Estimates, from a fitted model

# ML-estimated fundamental gap [eV]; ML-estimated atomic volume [Å³ per atom]; ML-estimated heat conductivity [W/(m K)]; ML-estimated Debye temperature θ_D [K]
CsLaRh6O11, 1.2, 12.2, 4.27, 396
scandium gallium telluride ScGaTe₃, 0.68, 30, 1.37, 191
lead strontium sulfide Pb₀.₇Sr₀.₃S, 1.6, 26, 0.97, 218
AgMo₃(BiO₃)₄, 1.6, 13.8, 1.62, 304
hafnium tin selenide HfSnSe₃, 1.0, 26, 1.25, 181
europium barium zirconium sulfide Eu₀.₉₈Ba₀.₀₂ZrS₃, 1.1, 22, 1.31, 297
cerium bismuth iron oxide CeBiFe₂O₆, 1.7, 12.3, 2.90, 387
cesium rubidium cadmium bromide Cs₀.₂Rb₀.₈CdBr₃ (P6₃/mmc), 4.0, 34, 0.398, 132
Mn2.76Zn0.24O4, 2.3, 10.7, 4.25, 493
H3Y(PO4)2, 7.9, 11.1, 2.18, 444
I4̄2m Si₀.₉₅S₄Te₀.₀₅Zn₂, 3.7, 21, 2.77, 334
NdMnAsO₀.₄S₀.₆, 0.9, 21, 3.27, 259
H6K6S5, 4.6, 23, 2.56, 230
Cs3Sm3Zn2Ge4Se16, 2.2, 29, 0.62, 178
cesium potassium sulfide CsKS, 3.2, 36, 0.90, 163
copper molybdenum oxide Cu₃MoO₆, 2.2, 12.5, 2.29, 363
Fe4N2Cl3, 1.8, 16.1, 5.1, 274
Fe₀.₉₆Cu₀.₀₄ClO, 2.3, 16.4, 7.5, 277
TlIn₆HgAs₅Se₁₂, 1.4, 27, 0.59, 178
europium scandium silver sulfide EuScAgS₃, 1.8, 21, 1.10, 270
ytterbium dysprosium selenide YbDySe₃, 1.4, 25, 1.12, 212
Ce₀.₂Sm₁.₈VFeO₆, 0.73, 12.0, 2.16, 427
zinc mercury telluride Zn₀.₉₈Hg₀.₀₂Te, 2.1, 28, 6.5, 222
Ba₄Na₂MoAs₂O₅, 0.9, 21, 1.24, 257